Predictions of a model fitted to DFT.

Formula  Symmetry  Theory  Remark  Predicted onset above band gap [eV]
TlVO3  Pma2  ML-r2SCAN shifted to the HSE06 gap with spin–orbit coupling  -  0.085
CaPaNbO6  P-31c  ML-r2SCAN shifted to the HSE06 gap  -  0.102
Pb2YAl3O8  Pn-3m  ML-r2SCAN shifted to the HSE06 gap  -  0.298
AgInSnSe4  I-4  ML-r2SCAN+rVV10 shifted to the HSE06 gap  -  0.038
NiTb2CoO5  Immm  ML-r2SCAN+U shifted to the HSE06 gap  4f levels left out  0.729
Mn8H7ClN2  C2/c  ML-r2SCAN+rVV10 shifted to the HSE06 gap  -  0.204
Sr2MgCl6  P-3  ML-r2SCAN+rVV10 shifted to the HSE06 gap  -  0.188
Ba3Sr2Sn4O13  Cmcm  ML-r2SCAN+rVV10 shifted to the HSE06 gap  -  0.399
Mn4InF10  R-3m  ML-r2SCAN+U shifted to the HSE06 gap  -  0.932
MgC4O4  I41/amd  ML-r2SCAN shifted to the HSE06 gap  -  0.093
Fe(IO3)2  P2_1  ML-r2SCAN shifted to the HSE06 gap  -  0.055
KNO3  P31  ML-r2SCAN shifted to the HSE06 gap  -  0.328
SrEr2Si3O10  P2_1/m  ML-r2SCAN shifted to the HSE06 gap  4f levels left out  0.483
FrGdSe2  R-3m  ML-r2SCAN+rVV10 shifted to the HSE06 gap  -  0.355
RbSr2SeN2O3F5  P-1  ML-r2SCAN shifted to the HSE06 gap  -  0.077
Ba3LaZnRuO8  Amm2  ML-r2SCAN shifted to the HSE06 gap  -  0.122
SmMoO4Cl  P-1  ML-r2SCAN shifted to the HSE06 gap  4f levels left out  0.747
InAg2SiSe3N  P1  ML-r2SCAN+rVV10 shifted to the HSE06 gap  -  0.369
TlCu(SO4)(OH)  P2_1/m  ML-r2SCAN+rVV10 shifted to the HSE06 gap  -  0.067
CsGaHg2Sb6  Ibam  ML-r2SCAN+rVV10 shifted to the HSE06 gap  -  0.265
TcNCl4  I4  ML-r2SCAN+rVV10 shifted to the HSE06 gap  -  0.085
(H5O2)2(TeO4)  P-42_1c  ML-r2SCAN+rVV10 shifted to the HSE06 gap  -  0.298
KAgS  Pnma  ML-r2SCAN shifted to the HSE06 gap  -  0.266
Rb2KLuBr6  Fm-3m  ML-r2SCAN+rVV10 shifted to the HSE06 gap  -  0.151
BaCa12Zn3Pb2O20  Pca2_1  ML-r2SCAN shifted to the HSE06 gap  -  0.571
Li2NiSi4O10  P-1  ML-r2SCAN+U shifted to the HSE06 gap  -  0.440
Rb2SnCd2Te4  C2/m  ML-r2SCAN+rVV10 shifted to the HSE06 gap  -  0.405
C4H16Cl2CuGe4O8  P-1  ML-r2SCAN+rVV10 shifted to the HSE06 gap  -  0.144
MgHgTe2  R3m  ML-r2SCAN shifted to the HSE06 gap with spin–orbit coupling  -  0.031
FrMg2Np2Si2O12  P-1  ML-r2SCAN shifted to the HSE06 gap  -  0.269
EuInCl3  Cmcm  ML-r2SCAN+rVV10 shifted to the HSE06 gap  -  0.121
BaCaSn2Se4  P-1  ML-r2SCAN+rVV10 shifted to the HSE06 gap  -  0.197